Compound; Symmetry; Method; Valence-band spin-splitting coefficient α [eV Å]
trigonal MgInIO6; P-31c, #163; ML-r²SCAN with spin–orbit coupling; 0.0000
ThClH3; Pma2; ML-r²SCAN with spin–orbit coupling; 0.2130